Within an ML model of a learned potential, a-Ge–As–Se–S (9 at.% Ge, 23 at.% As, 60 at.% Se and 8 at.% S) is found to have a density of 3.97 g/cm³.
Silicon dissolved at low concentration in cubic In (Fm-3m) was studied in ML-DFT (r2SCAN), where its heat of solution from its element equals 1.23 eV.
Within ML-r2SCAN+rVV10, P21/c TaON(100) on I4/m XeIF7(001) (remark: this method failed a lab check) is found to have a work of separation of 0.32 J/m².
the interface of AlAs with In0.125Al0.875As0.6875P0.3125, coherently strained to (001)-oriented InP was studied in ML-HSE06 with spin–orbit coupling (remark: this method failed a lab check), where its electron barrier from the first layer into the second equals -0.05 eV.
the (010) orthorhombic CaZn(CN2)2 surface (Pbca) (from the bulk band edges) was studied in ML-DFT (r2SCAN), where its ionization energy equals 5.75 eV.
the GaN–a-Ga0.8Sc0.2O1.09N0.27 interface was studied in ML-r2SCAN with hybrid band edges (remark: a learned potential made the glass; this method failed a lab check), where its electron barrier equals 0.48 eV.
Within ML-r2SCAN, quasi-harmonic to first order, monoclinic Er2Zr2O7 (C2/m) is found to have a mean linear thermal expansion at 300 K by r2SCAN of 1.3 10⁻⁶/K.
Within ML-DFT (r2SCAN), crystalline Ru3TaC4 on amorphous HfSiO4 with 4.5 O/nm² between them (remark: a learned potential made the glass; this method failed a lab check) is found to have an effective work function of 4.61 eV.
a-GaAlZrLaOx (Ga:Al:Zr:La = 40:25:20:15) was studied in ML-r2SCAN+rVV10 (remark: a learned potential made the glass), where its density equals 4.97 g/cm³.
tetragonal HfF4 (I41/amd) was studied in ML-DFT (r2SCAN), where its mean electron effective mass equals 2.71 m_e.
Within ML-DFT (r2SCAN), cubic AgGaCr4S8 (F-43m) is found to have a shear modulus of 38.8 GPa.
A pair of Sb_Li and Li_Sb antisite defects in tetragonal Li4Sb (I4/m) (charge: 0) was studied in ML-DFT (r2SCAN), where its energy to exchange two nearby atoms equals 2.85 eV.